Estimates, from a fitted model

Columns: ML-estimated thermal conductivity κ [W/(m K)]; ML-estimated Young's modulus [GPa]; ML-estimated nanoindentation hardness [gigapascals]; ML-estimated atomic volume Ω [Å³]
Cr3Si2Te6: 1.5 49 2.5 25.8
orthorhombic RuPt2 (Fddd, No. 70): 79 340 1.4 14.54
Mg2Ge0.1Si0.9: 4.7 110 5.3 21.4
Co1.023Se0.05Te0.95: 10 90 4.1 18.55
Li0.76Ag0.24InSe2: 2.0 41 1.7 25.5
PdPtCl0.36F5.64: 2.9 49 3.5 13.83
CsLuO2: 2.2 130 5.1 17.72
Ca0.6Sr0.4F2: 4.1 90 1.7 14.60